crystal  method  remark  hole barrier height [eV]
interface between YIr₂ and AlGaN₂(0001̄)  ML-r2SCAN with HSE06 band edges  this method failed a lab check  2.5
BaGe6 on Ge(110)  ML-r2SCAN with HSE06 band edges  this method failed a lab check  0.0
interface between HfIr₃ and GaAs(001)  ML-r2SCAN with HSE06 band edges  this method failed a lab check  0.6
CoSn2 on InGaAs2(001)  ML-r2SCAN with HSE06 band edges  this method failed a lab check  0.5
interface between YGa₂ and c-BN(110)  ML-r2SCAN with HSE06 band edges  this method failed a lab check  3.3
interface between Mo₂B and AlGaN₂(0001)  ML-r2SCAN with HSE06 band edges  this method failed a lab check  2.7
interface between Ti₂Pd₃ and InGaAs₂(001)  ML-r2SCAN with HSE06 band edges  this method failed a lab check  0.6
interface between Sc₃In and Si(110)  ML-r2SCAN with HSE06 band edges  this method failed a lab check  0.9
interface between CoIn₂ and 3C-SiC(001)  ML-r2SCAN with HSE06 band edges  this method failed a lab check  1.7
interface between TaRu and GaP(001)  ML-r2SCAN with HSE06 band edges  this method failed a lab check  1.1
TiCu2Al on c-BN(110)  ML-r2SCAN with HSE06 band edges  this method failed a lab check  2.9
ErAu on Si(001), with segregated N  ML-r2SCAN with HSE06 band edges  this method failed a lab check; 4f levels left out  0.9
YIr on O-terminated diamond(110)  ML-r2SCAN with HSE06 band edges  this method failed a lab check  1.6
interface between LaSn₃ and F-terminated diamond(111)  ML-r2SCAN with HSE06 band edges  this method failed a lab check  4.6
interface between Ta₃Sb and H-terminated diamond(001)  ML-r2SCAN with HSE06 band edges  this method failed a lab check  0.3
interface between VAu₂ and c-BN(110)  ML-r2SCAN with HSE06 band edges  this method failed a lab check  3.1
interface between YZn and SiGe(001)  ML-r2SCAN with HSE06 band edges  this method failed a lab check  0.7
interface between Zr₃In and InAlAs₂(001)  ML-r2SCAN with HSE06 band edges  this method failed a lab check  1.0
ZrAl3 on diamond(001)  ML-r2SCAN with HSE06 band edges  this method failed a lab check  1.2
interface between MoNi₃ and β-Ga₂O₃(100)  ML-r2SCAN with HSE06 band edges  this method failed a lab check  3.7
interface between YGa and diamond(110)  ML-r2SCAN with HSE06 band edges  this method failed a lab check  1.1
interface between LaC₂ and F-terminated diamond(111)  ML-r2SCAN with HSE06 band edges  this method failed a lab check  4.8
interface between LaOs₂ and ZnO(0001)  ML-r2SCAN with HSE06 band edges  this method failed a lab check  3.0
interface between Sc₃Si₅ and GaN(101̄0)  ML-r2SCAN with HSE06 band edges  this method failed a lab check  2.5